# Output of a DFT surrogate for materials that may not exist

Compound; Space group; Theory; Result
monoclinic Bi₂Se₃O₁₀(111̄) grown on tetragonal AcOCl(001), coincidence cell 2; -; ML-r²SCAN+rVV10 with HSE06 band edges; electron barrier from AcOCl into Bi₂Se₃O₁₀ -1.61 eV
cubic BaNdTe₁₂; Fm3̄m, no. 225; ML-r²SCAN; density of states at the Fermi level 0.412 per eV per atom
tetragonal Ga₃Rh₄Fe; P4/mmm, no. 123; ML-r²SCAN; ρλ 24.0 ×10⁻¹⁶ Ω m²
trigonal CsScSnBr₆; P312, no. 149; ML-r²SCAN+rVV10; crystal binding energy relative to isolated atoms 3.50 eV atom⁻¹